Estimated by a model fitted to DFT

We ran estimated r2SCAN+rVV10 on P63/mmc Ta3AlC2(0001) on Pnma YAlO3(001) (remark: this method failed a lab check: work of separation) and found that its ideal work of separation (W_sep) is 2.3 J m⁻².

When α-silicon nitride-structured Si3N4(10−10) with a Ba(110) overlayer is calculated with estimated r2SCAN+rVV10 (remark: this method failed its lab check), the separation work is 2.5 J m⁻².

When ScPt3(100) (Pm-3m) on top of Nb(111) (Im-3m) is calculated with estimated r2SCAN+rVV10, the ideal work of separation (W_sep) is 4.62 J m⁻².

When B-terminated ReB2(0001) with a Cu(001) overlayer is calculated with estimated r2SCAN+rVV10 (remark: this method has passed no lab check, and failed one on pairs that react), the separation work is 2.94 J m⁻².

We ran estimated r2SCAN+rVV10 on R-3m NaRhO2(0001) on P63/mmc WS2(0001) and found that its ideal work of separation (W_sep) is 0.69 J m⁻².

When PbTi3O7(100) (P2_1/m) on top of SrN2O6(110) (Pa-3) is calculated with estimated r2SCAN+rVV10, the ideal work of separation (W_sep) is 0.28 J m⁻².

We ran estimated r2SCAN+rVV10 on PtSb(10-11) (P6_3/mmc) on top of TaAs2(20-1) (C2/m) and found that its ideal work of separation (W_sep) is 1.78 J m⁻².

When NbIr(100) (P4/mmm) on top of BaZnO2(10-10) (P3_121) is calculated with estimated r2SCAN+rVV10 (remark: this method failed a lab check: work of separation), the ideal work of separation (W_sep) is 2.74 J m⁻².

We ran estimated r2SCAN+rVV10 on MoO2(010) (P2_1/c) on top of ScPd3(111) (Pm-3m) and found that its ideal work of separation (W_sep) is 2.15 J m⁻².

When Fd-3m HfMo2(110) on P213 FeSi(110) is calculated with estimated r2SCAN+rVV10 (remark: this method failed a lab check: work of separation), the ideal work of separation (W_sep) is 4.82 J m⁻².

When In(001) (I4/mmm) on top of BaSnO3(100) (Pm-3m) is calculated with estimated r2SCAN+rVV10 (remark: this method failed a lab check: work of separation), the ideal work of separation (W_sep) is 1.33 J m⁻².

When Fm-3m NiSi2(111) on C2/m NbSb2(10-1) is calculated with estimated r2SCAN+rVV10, the ideal work of separation (W_sep) is 1.34 J m⁻².

When Pt(001) on Sb2O3(100) (valentinite structure) is calculated with estimated r2SCAN+rVV10 (remark: this method failed a lab check: a work of adhesion's change between two substrates), the separation work is 0.98 J m⁻².

When BaHCl(001) (P4/nmm) on top of MgSe2(110) (Pa-3) is calculated with estimated r2SCAN+rVV10, the ideal work of separation (W_sep) is 0.36 J m⁻².

We ran estimated r2SCAN+rVV10 on Au(111) (Fm-3m) on top of La4Ti3O12(0001) (R-3) (remark: this method failed a lab check: work of separation) and found that its ideal work of separation (W_sep) is 0.73 J m⁻².

When YSb(100) (Fm-3m) on top of ZrGe2(001) (Cmcm) is calculated with estimated r2SCAN+rVV10, the ideal work of separation (W_sep) is 1.11 J m⁻².

When I4/mmm In(101) on Pca21 HfO2(100) is calculated with estimated r2SCAN+rVV10 (remark: this method failed a lab check: work of separation), the ideal work of separation (W_sep) is 0.54 J m⁻².

We ran estimated r2SCAN+rVV10 on Y2C(10-14) (R-3m) on top of MoSi2(001) (I4/mmm) and found that its ideal work of separation (W_sep) is 3.11 J m⁻².

When Co2MnSi(111) (Fm-3m) on top of Na2S(111) (Fm-3m) is calculated with estimated r2SCAN+rVV10 (remark: this method failed a lab check: work of separation), the ideal work of separation (W_sep) is 0.85 J m⁻².

When I4/mmm TiGa3(101) on Immm Sr2PdO3(001) is calculated with estimated r2SCAN+rVV10 (remark: this method failed a lab check: work of separation), the ideal work of separation (W_sep) is 0.95 J m⁻².

When CoGa(110) (Pm-3m) on top of TiW(100) (Fd-3m) [bcc (100)] is calculated with estimated r2SCAN+rVV10, the ideal work of separation (W_sep) is 3.79 J m⁻².

We ran estimated r2SCAN+rVV10 on P-4m2 AlGaAs2(100) [zincblende (110)] on Pnma PrScO3(001) and found that its ideal work of separation (W_sep) is 1.87 J m⁻².

We ran estimated r2SCAN+rVV10 on VH2(111) (Fm-3m) on top of CoSi2(110) (Fm-3m) and found that its ideal work of separation (W_sep) is 2.73 J m⁻².

We ran estimated r2SCAN+rVV10 on P-6m2 MoC(10-10) on Pm-3m ScPd3(111) and found that its ideal work of separation (W_sep) is 3.86 J m⁻².

We ran estimated r2SCAN+rVV10 on GaAs(110) (F-43m) on top of AlGaAs2(112) (P-4m2) [zincblende (110)] and found that its ideal work of separation (W_sep) is 1.79 J m⁻².

We ran estimated r2SCAN+rVV10 on Zr3GeO8(101) (I-42m) on top of K2SO4(001) (Pnma) and found that its ideal work of separation (W_sep) is 0.87 J m⁻².

We ran estimated r2SCAN+rVV10 on TaNi3(100) (Pmmn) on top of TaN(10-10) (P-6m2) and found that its ideal work of separation (W_sep) is 3.13 J m⁻².

We ran estimated r2SCAN+rVV10 on W-terminated W2B(001) with a Cr(110) overlayer (remark: this method has passed no lab check, and failed one on pairs that react) and found that its separation work is 5.58 J m⁻².

We ran estimated r2SCAN+rVV10 on I4/mmm Gd2BiO2(001) on P42/mnm IrO2(101) and found that its ideal work of separation (W_sep) is 4.17 J m⁻².

We ran estimated r2SCAN+rVV10 on PtCoO2(0001) (R-3m) on top of BaPd(010) (Cmcm) and found that its ideal work of separation (W_sep) is 3.26 J m⁻².

We ran estimated r2SCAN+rVV10 on Ti4O5(001) (I4/m) on top of FeRh(100) (Pm-3m) and found that its ideal work of separation (W_sep) is 3.46 J m⁻².

We ran estimated r2SCAN+rVV10 on V3Ge(100) (Pm-3n) on top of GeSe(100) (Pnma) (remark: this method failed a lab check: work of separation) and found that its ideal work of separation (W_sep) is 2.08 J m⁻².